Machine-learning estimates, not calculations

Calculations on tetragonal CdZnTe2(100) [zincblende (110)] covered by cubic VH2(111) with surrogate r²SCAN+rVV10 (remark: this method failed a lab check: work of separation) yield a work of separation of 0.58 J/m2.